Machine-learning estimates, not calculations

ML-estimated r²SCAN+rVV10 gives PbS(100) [Fm-3m] on KNbO3(100) [Amm2] a work of separation of 0.32 J m⁻².
ML-estimated r²SCAN+rVV10 gives WN(0001) [P-6m2] on PaIr3(111) [Pm-3m] a work of separation of 6.12 J m⁻².
ML-estimated r²SCAN+rVV10 predicts that Co2MnGa(100) [Fm-3m] on HfIr3(100) [Pm-3m] has a work of separation of 6.71 J m⁻².
ML-estimated r²SCAN+rVV10 gives Mg2Sn(111) [Fm-3m] on ZnSe(111)B [F-43m] a work of separation of 1.25 J m⁻².
ML-estimated r²SCAN+rVV10 gives Fm-3m SnTe(100) on I4/mmm Ca4P2O(001) a work of separation of 1.02 J m⁻².
ML-estimated r²SCAN+rVV10 predicts that TiN(100) [Fm-3m] on ZrSiO4(110) [I4_1/amd] (remark: this method failed a lab check: work of separation) has a work of separation of 1.09 J m⁻².
ML-estimated r²SCAN+rVV10 gives Pd2Ge(11-21) [P-62m] on Mg2SiO4(100) [Pnma] (remark: this method failed a lab check: work of separation) a work of separation of 1.04 J m⁻².
ML-estimated r²SCAN+rVV10 predicts that the MoB(110) (α-MoB type)/Cu(001) interface (remark: this method has passed no lab check, and failed one on pairs that react) has a work of separation of 3.33 J m⁻².
ML-estimated r²SCAN+rVV10 predicts that Bi(0001) [R-3m] on As2Te3(001) [C2/m] (remark: this method failed a lab check: work of separation) has a work of separation of 0.36 J m⁻².
ML-estimated r²SCAN+rVV10 predicts that Nb3B4(001) [Immm] on Nb2AlC(0001) [P6_3/mmc] has a work of separation of 4.7 J m⁻².
ML-estimated r²SCAN+rVV10 gives P213 RuGe(100) on I4/mmm Sr4As2O(001) a work of separation of 2.04 J m⁻².
ML-estimated r²SCAN+rVV10 predicts that PdCoO2(0001) [R-3m] on SrSn(010) [Cmcm] has a work of separation of 3.11 J m⁻².
ML-estimated r²SCAN+rVV10 predicts that Co2Si(001) [Pnma] on Sr3GeO(100) [Pnma] (remark: this method failed a lab check: work of separation) has a work of separation of 1.51 J m⁻².
ML-estimated r²SCAN+rVV10 gives Pd3Te2(010) [Cmcm] on YSi2(101) [I4_1/amd] a work of separation of 2.3 J m⁻².
ML-estimated r²SCAN+rVV10 predicts that Bi2Al4O9(010) [Pbam] on CaPtF6(01-12) [R-3] has a work of separation of 0.23 J m⁻².
ML-estimated r²SCAN+rVV10 predicts that TaGe2(10-11) [P6_222] on LiGa(111) [Fd-3m] has a work of separation of 1.53 J m⁻².